ML estimates for real and hypothetical materials.

Task: estimate the ML-r2SCAN+rVV10 with HSE06 band edges result for monolayer PdS2 on CuZn(110) (remark: this method failed a lab check).
Answer: electron barrier height 0.60 eV

Q: What does ML-r2SCAN+rVV10 with HSE06 band edges give for 1L α-In2Se3 (octahedral In down) supported on Y(0001) (remark: this method failed a lab check)?
A: The electron barrier height is 0.05 eV.

Task: estimate the ML-r2SCAN+rVV10 with HSE06 band edges result for monolayer BiOBr on Rh(111) (remark: this method failed a lab check).
Answer: electron barrier height -0.33 eV

Task: estimate the ML-r2SCAN+rVV10 with HSE06 band edges result for monolayer h-BN on VSe2 (remark: this method failed a lab check).
Answer: electron barrier height 3.90 eV

Q: What does ML-r2SCAN+rVV10 with HSE06 band edges give for 1L α-In2Se3 (octahedral In down) supported on Pd(100) (remark: this method failed a lab check)?
A: The electron barrier height is -0.15 eV.

Task: estimate the ML-r2SCAN+rVV10 with HSE06 band edges result for 1L PdSe2 supported on Ni(111) (remark: this method failed a lab check).
Answer: electron barrier height 1.03 eV

Q: What does ML-r2SCAN+rVV10 with HSE06 band edges give for 1L InSe supported on Ti2CCl2 (remark: this method failed a lab check)?
A: The electron barrier height is 0.70 eV.

Q: What does ML-r2SCAN+rVV10 with HSE06 band edges give for 1L PtTe2 supported on Mo(111) (remark: this method failed a lab check)?
A: The electron barrier height is 1.14 eV.

Task: estimate the ML-r2SCAN+rVV10 with HSE06 band edges result for 1L phosphorene supported on Rh(110) (remark: this method failed a lab check).
Answer: electron barrier height 0.62 eV

Task: estimate the ML-r2SCAN+rVV10 with HSE06 band edges result for 1L α-In2Se3 (tetrahedral In down) supported on Y(0001) (remark: this method failed a lab check).
Answer: electron barrier height 0.39 eV

Q: What does ML-r2SCAN+rVV10 with HSE06 band edges give for monolayer Bi2Se3 on Tl(0001) (remark: this method failed a lab check)?
A: The electron barrier height is -0.89 eV.

Q: What does ML-r2SCAN+rVV10 with HSE06 band edges give for monolayer SnSe2 on Al(111) (remark: this method failed a lab check)?
A: The electron barrier height is 0.43 eV.

Q: What does ML-r2SCAN+rVV10 with HSE06 band edges give for 1L MoSi2N4 supported on Ni(100) (remark: this method failed a lab check)?
A: The electron barrier height is 0.01 eV.

Task: estimate the ML-r2SCAN+rVV10 with HSE06 band edges result for monolayer MoTe2 on AuIn2(111) (remark: this method failed a lab check).
Answer: electron barrier height 0.53 eV

Q: What does ML-r2SCAN+rVV10 with HSE06 band edges give for 1L SnS2 supported on RuAl(110) (remark: this method failed a lab check)?
A: The electron barrier height is 0.77 eV.

Task: estimate the ML-r2SCAN+rVV10 with HSE06 band edges result for monolayer SnSe2 on Pb(111) (remark: this method failed a lab check).
Answer: electron barrier height 0.05 eV

Q: What does ML-r2SCAN+rVV10 with HSE06 band edges give for 1L h-BN supported on ZrTe2 (remark: this method failed a lab check)?
A: The electron barrier height is 3.85 eV.

Task: estimate the ML-r2SCAN+rVV10 with HSE06 band edges result for 1L ZrS2 supported on Bi(0001) (remark: this method failed a lab check).
Answer: electron barrier height 0.25 eV

Task: estimate the ML-r2SCAN+rVV10 with HSE06 band edges result for monolayer HfS2 on NbSe2 (remark: this method failed a lab check).
Answer: electron barrier height 0.83 eV

Task: estimate the ML-r2SCAN+rVV10 with HSE06 band edges result for 1L GeS supported on Ru(10-10) (remark: this method failed a lab check).
Answer: electron barrier height 0.69 eV

Task: estimate the ML-r2SCAN+rVV10 with HSE06 band edges result for monolayer Bi2Te3 on As(0001) (remark: this method failed a lab check).
Answer: electron barrier height -0.57 eV

Task: estimate the ML-r2SCAN+rVV10 with HSE06 band edges result for 1L WSi2N4 supported on PdBi2 (remark: this method failed a lab check).
Answer: electron barrier height 0.69 eV

Q: What does ML-r2SCAN+rVV10 with HSE06 band edges give for 1L GeS supported on NiSi2(111) (remark: this method failed a lab check)?
A: The electron barrier height is 1.12 eV.

Q: What does ML-r2SCAN+rVV10 with HSE06 band edges give for 1L WSSe (S side down) supported on Cu(100) (remark: this method failed a lab check)?
A: The electron barrier height is 0.50 eV.